Q: What does ML-r²SCAN+rVV10 and r²SCAN give for antimony oxybromide in No. 12?
A: The hole Fröhlich coupling constant is 3.6.

Q: What does ML-r²SCAN give for intermetallic IrSr$_{6}$ in No. 123?
A: The reflectance at 633 nm is 62.5 %.

Task: estimate the ML-HSE06+SOC result for GaP0.9375Sb0.0625/In0.25Al0.0625Ga0.6875P on GaAs(001).
Answer: predicted band gap of the second layer 1.94 eV

Q: What does ML-r²SCAN+SOC give for NaAsF6 in R-3?
A: The α (VB spin splitting) is 0.0000 eV Å.

Task: estimate the ML-r²SCAN+rVV10 result for Si$_{3}$Ge (112) [diamond structure (110)] with a hexagonal Co (10$\bar{1}$1) overlayer.
Answer: shortest nearest-neighbour distance across the interface 2.24 angstrom

Task: estimate the ML-r²SCAN+U result for the strontium chromium neptunium oxide Sr$_{2}$CrNpO$_{6}$ in No. 225.
Answer: hole density-of-states effective mass 7.3 m_0

Q: What does ML-r²SCAN+rVV10 with HSE06 band edges give for a film of Bi$_{4}$Ge$_{3}$O$_{12}$ (110) on ZrCl$_{2}$ (0001)?
A: The conduction band offset ΔE$_{c}$ (positive if lower in the substrate) is 0.56 eV.

Task: estimate the ML-r²SCAN result for HgMgP$_{2}$S$_{7}$ in No. 1.
Answer: m*$_{pol}$ (electron) 1.24 m_0